- TaV2Mo2 in Cmcm: ML-r²SCAN cohesive energy with spin-orbit coupling 5.70 eV/atom
- SrPdF4 in I4/mcm: ML-r²SCAN Debye temperature of the mean phonon frequency 472 K